Estimates for ideal, clean interfaces

{"compound": "AlInP2(100) [zincblende (110)] grown on lithium cyanamide (101)", "method": "estimated r2SCAN+rVV10", "interface separation energy [J/m^2]": 0.5}
{"compound": "barium(110)–molybdenum mononitride (0001) interface", "method": "estimated r2SCAN+rVV10", "remark": "this method has passed no lab check, and failed one on pairs that react", "work of interfacial separation per unit area [J/m^2]": 2.67}
{"compound": "silver(110) grown on KErS2(10-14)", "method": "estimated r2SCAN+rVV10", "remark": "this method failed a lab check: work of separation", "interface separation energy [J/m^2]": 0.95}
{"compound": "titanium aluminide (101)–molybdenum diboride (10−14) interface", "method": "estimated r2SCAN+rVV10", "remark": "this method has passed no lab check, and failed one on pairs that react", "work of interfacial separation per unit area [J/m^2]": 3.83}
{"compound": "ruthenium diboride (110) grown on molybdenum disilicide (110)", "method": "estimated r2SCAN+rVV10", "interface separation energy [J/m^2]": 3.6}
{"compound": "strontium hafnate (010) grown on titanium nickel tin (100)", "method": "estimated r2SCAN+rVV10", "interface separation energy [J/m^2]": 1.61}
{"compound": "Fd-3m SrPd2(110) on Cmcm TiSi2(021)", "method": "estimated r2SCAN+rVV10", "interface separation energy [J/m^2]": 3.18}
{"compound": "zirconium digermanide (001) grown on OsAs2(010)", "method": "estimated r2SCAN+rVV10", "remark": "this method failed a lab check: work of separation", "interface separation energy [J/m^2]": 1.93}
{"compound": "vanadium(100) grown on Mg3Nb6O11(10-10)", "method": "estimated r2SCAN+rVV10", "remark": "this method failed a lab check: work of separation", "interface separation energy [J/m^2]": 2.76}
{"compound": "I41/amd WB(001) on Fm-3m LaSb(100)", "method": "estimated r2SCAN+rVV10", "interface separation energy [J/m^2]": 1.8}
{"compound": "niobium-tin(110) grown on HoTl(110)", "method": "estimated r2SCAN+rVV10", "interface separation energy [J/m^2]": 3.16}
{"compound": "SrTl(110) grown on calcium cyanamide (11-20)", "method": "estimated r2SCAN+rVV10", "remark": "this method failed a lab check: work of separation", "interface separation energy [J/m^2]": 1.1}
{"compound": "Sc(0001) on HfSiO4(100) (zircon structure)", "method": "estimated r2SCAN+rVV10", "remark": "this method failed a lab check: a work of adhesion's change between two substrates", "work of interfacial separation per unit area [J/m^2]": 1.84}
{"compound": "CuAu(101) grown on ruthenium(0001)", "method": "estimated r2SCAN+rVV10", "interface separation energy [J/m^2]": 3.43}
{"compound": "zirconium monogermanide (001) grown on ZrGeTe4(010)", "method": "estimated r2SCAN+rVV10", "remark": "this method failed a lab check: work of separation", "interface separation energy [J/m^2]": 0.84}
{"compound": "Pm-3m ScAl3(100) on Fm-3m HfO2(111)", "method": "estimated r2SCAN+rVV10", "remark": "this method failed a lab check: work of separation", "interface separation energy [J/m^2]": 1.14}
{"compound": "Cmc21 WP2(021) on P-43m Cu3TaS4(100)", "method": "estimated r2SCAN+rVV10", "remark": "this method failed a lab check: work of separation", "interface separation energy [J/m^2]": 0.75}
{"compound": "TiW(100) [bcc (100)] grown on potassium(110)", "method": "estimated r2SCAN+rVV10", "interface separation energy [J/m^2]": 0.84}
{"compound": "palladium(111)–palladium silicide (0001) interface", "method": "estimated r2SCAN+rVV10", "remark": "this method has passed no lab check, and failed one on pairs that react", "work of interfacial separation per unit area [J/m^2]": 3.34}
{"compound": "Fm-3m LaH2(110) on P63/mmc PtSn(10-10)", "method": "estimated r2SCAN+rVV10", "interface separation energy [J/m^2]": 2.08}
{"compound": "Fm-3m NiSi2(111) on P6222 NbGe2(10-10)", "method": "estimated r2SCAN+rVV10", "interface separation energy [J/m^2]": 2.44}
{"compound": "P6/mmm YCo5(0001) on P4/mmm CuAu(001)", "method": "estimated r2SCAN+rVV10", "interface separation energy [J/m^2]": 3.72}
{"compound": "gadolinium antimonide (100) grown on trigonal silica(01-11)", "method": "estimated r2SCAN+rVV10", "remark": "this method failed a lab check: work of separation", "interface separation energy [J/m^2]": 1.54}
{"compound": "pentavanadium trisilicide (100) grown on fcc cobalt(100)", "method": "estimated r2SCAN+rVV10", "interface separation energy [J/m^2]": 4.62}